Estimated by a model fitted to DFT

[ML-HSE06] polar orthorhombic HfO2, F on O's site next to Na on Hf's site (remark: shallow levels aren't counted): location of ε(0/-2) above the valence band edge = 1.41 eV